Estimated by a model fitted to DFT

compound & symmetry & system & method & remark & result \\
\hline
MgO & Fm-3m & Sr on Mg's site next to interstitial Cl & ML-predicted HSE06 hybrid DFT & shallow levels aren't counted & (0/−) defect level above the top of the valence band 4.19 eV \\
ZnO & No. 186 & vacancy-mediated In diffusion on the Zn sublattice, wurtzite, q=-1 & surrogate HSE06 hybrid DFT & - & migration barrier 1.26 eV \\
hexagonal GaN & - & defect pair of an Al-on-Ga substitution and a Ti-on-Ga substitution & ML-estimated HSE06 hybrid DFT & - & binding energy of the complex for neutral defects (> 0 is attractive) 0.01 eV \\
monoclinic HfO$_2$ & - & defect pair of a Ca-on-Hf substitution and a C interstitial & ML-estimated HSE06 hybrid DFT & - & binding energy of the complex for Ca$_{\mathrm{Hf}}^{2-}$ + C$_{\mathrm{i}}^{4+}$ -> (Ca$_{\mathrm{Hf}}$-C$_{\mathrm{i}}$)$^{2+}$ (> 0 is attractive) 2.74 eV \\
ordered Hf$_{0.5}$Zr$_{0.5}$O$_2$ & No. 7 & defect pair of an Al-on-Zr substitution and an In-on-Zr substitution, atomically ordered alloy & estimated HSE06 hybrid DFT & - & binding energy of the complex for neutral defects (> 0 is attractive) 1.26 eV \\
h-BN & P63/mmc & interstitial Fe next to interstitial Fe & estimated HSE06 hybrid DFT & shallow levels aren't counted & (+/0) defect level above the top of the valence band 3.16 eV \\
molybdenite (MoS$_2$) & No. 194 & defect pair of an Al-on-Mo substitution and an Y-on-Mo substitution & ML-HSE06 hybrid DFT & - & binding energy of the complex for Al$_{\mathrm{Mo}}^{2-}$ + Y$_{\mathrm{Mo}}^{2-}$ -> (Al$_{\mathrm{Mo}}$-Y$_{\mathrm{Mo}}$)$^{4-}$ (> 0 is attractive) -0.99 eV \\
SiC & No. 186 & vacancy-mediated H diffusion on the C sublattice, 4H, q=+1 & surrogate r2SCAN meta-GGA & - & migration barrier 2.95 eV \\